Calculated results with some random noise added

{"compound": "low quartz (SiO2)", "system": "P on the Si site beside Hf at a Si site", "method": "approximate HSE06", "neutral complex dissociation energy [eV]": 0.62}
{"compound": "tetragonal SrTiO3", "system": "nearest-neighbor pair of interstitial hydrogen and fluorine replacing an oxygen atom", "method": "approximate HSE06", "remark": "sensitive to the host's soft mode; the perfect host can distort, which the reference lacks", "binding energy associated with F_O(+1) + H_i(+1) → F_O–H_i(+2) [eV]": 0.08}
{"compound": "HfZrO4", "space_group": "Pc", "system": "vacancy of Hf next to interstitial H, an ordered alloy", "method": "approximate HSE06", "remark": "v_Hf can rearrange into a lower defect", "fixed-charge binding energy (q = -3) [eV]": 2.25}
{"compound": "monoclinic Ga2O3", "system": "nearest-neighbour pair of Si at a site normally held by Ga and Mg substituting for Ga", "method": "approximate HSE06", "pair binding energy at total charge +1 [eV]": 0.64}
{"compound": "crystalline InGaZnO4, with Ga and Zn ordered in rows", "system": "N occupying one O site in the first coordination shell of Sn at a site normally held by Ga", "method": "approximate HSE06", "binding energy (positive if they attract) (N_O(-1) + Sn_Ga(+1) → N_O–Sn_Ga(0)) [eV]": 1.01}
{"compound": "β-Si3N4", "system": "H_i defect in the first coordination shell of one Si atom in place of a host N atom", "method": "approximate HSE06", "binding energy (positive if they attract) (Si_N(-1) + H_i(+1) → Si_N–H_i(0)) [eV]": 2.03}
{"compound": "rutile SnO2", "space_group": "P42/mnm", "system": "In on Sn's site next to interstitial H", "method": "approximate HSE06", "binding energy (positive if they attract) (In_Sn(0) + H_i(+1) → In_Sn–H_i(+1)) [eV]": 0.42}
{"compound": "m-HfO2", "system": "N on O's site next to interstitial F", "method": "approximate HSE06", "remark": "N_O–F_i(0) can rearrange into a lower defect; N_O–F_i can rearrange into a lower defect; the host may rearrange around F_i(0); F_i can rearrange into a lower defect", "binding energy, neutral complex from neutral partners [eV]": 2.34}
{"compound": "wurtzite GaN", "space_group": "P63mc", "system": "Ga vacancy beside Sc in place of one Ga atom", "method": "approximate HSE06", "remark": "Sc_Ga–v_Ga can rearrange into a lower defect", "pair binding energy at total charge +1 [eV]": 0.13}
{"compound": "4H-SiC", "system": "substitutional Al on the Si site adjacent to O at an interstitial site", "method": "approximate HSE06", "binding energy for Al_Si(-1) + O_i(+1) → Al_Si–O_i(0) [eV]": 1.12}
{"compound": "diamond", "system": "B_C-O_C pair", "method": "approximate HSE06", "binding energy in the neutral charge state [eV]": 5.12}
{"compound": "zircon-type ZrSiO4", "system": "aluminum in place of one silicon atom next to substitutional phosphorus on the silicon sublattice", "method": "approximate HSE06", "binding energy when E_F lies at the valence band's top [eV]": 0.03}
{"compound": "α-Al2O3", "system": "C_O-Y_Al pair", "method": "approximate HSE06", "energy released by the reaction C_O(0) + Y_Al(0) → C_O–Y_Al(0) [eV]": 0.63}
{"compound": "argutite (GeO2)", "system": "Al on the Ge site next to Al on the Ge site", "method": "approximate HSE06", "binding energy (positive if they attract) (Fermi level at the conduction band's bottom) [eV]": -0.18}
{"compound": "zinc-blende GaP", "system": "nearest-neighbour pair of the H_i defect and a single Mg atom replacing Ga", "method": "approximate HSE06", "binding energy in the neutral charge state [eV]": 2.64}
{"compound": "bixbyite Sc2O3", "system": "nearest-neighbour pair of the Zr-on-Sc substitution and an empty O lattice site", "method": "approximate HSE06", "binding energy of the pair in charge state -1 [eV]": 0.51}
{"compound": "Ge-I", "system": "gallium substituting for germanium paired with an extra, interstitial lithium atom", "method": "approximate HSE06", "binding energy, neutral complex from neutral partners [eV]": 1.1}
{"compound": "monoclinic ZrO2", "system": "lanthanum at a zirconium site next to scandium substituting for zirconium", "method": "approximate HSE06", "remark": "the host may rearrange around La_Zr–Sc_Zr(+1); a lower state of La_Zr–Sc_Zr(+1) may be missing; the host may rearrange around La_Zr(+2); the host may rearrange around Sc_Zr(+1)", "binding energy at E_F = the host's own trapped hole's level [eV]": 1.3}
{"compound": "Si-I", "system": "Si vacancy beside a B_Si substitution", "method": "approximate HSE06", "association energy for B_Si(-1) + v_Si(0) → B_Si–v_Si(-1) [eV]": 0.47}
{"compound": "zinc-blende GaAs", "system": "zinc replacing a gallium atom beside silicon replacing an arsenic atom", "method": "approximate HSE06", "complex binding energy with E_F at the valence band's top [eV]": -0.1}
{"compound": "zinc-blende BN", "system": "V_N-H_i pair", "method": "approximate HSE06", "remark": "the atom fills the vacancy; v_N–H_i can rearrange into a lower defect; v_N can rearrange into a lower defect", "binding energy (positive if they attract) (v_N(+1) + H_i(+1) → v_N–H_i(+2)) [eV]": 3.52}
{"compound": "zinc-blende CdTe", "system": "tellurium vacancy beside substitutional chlorine on the tellurium sublattice", "method": "approximate HSE06", "remark": "the host may rearrange around Cl_Te–v_Te(-1)", "binding energy (positive if they attract) (Cl_Te(+1) + v_Te(0) + 2 e⁻ → Cl_Te–v_Te(-1)) [eV]": 0.04}
{"compound": "SiGe, ordered as zinc blende (the real alloy is random)", "system": "boron substituting for germanium next to a fluorine atom at an interstitial site", "method": "approximate HSE06", "remark": "B_Ge–F_i can rearrange into a lower defect; F_i can rearrange into a lower defect", "complex binding energy, B_Ge(-1) + F_i(-1) → B_Ge–F_i(-2) [eV]": -0.49}
{"compound": "hafnon, HfSiO4", "system": "Ti_Hf substitution paired with a Hf vacancy", "method": "approximate HSE06", "remark": "Ti_Hf–v_Hf(-4) may not be converged; v_Hf(-4) may not be converged", "binding energy (Fermi level at mid-gap) [eV]": 0.85}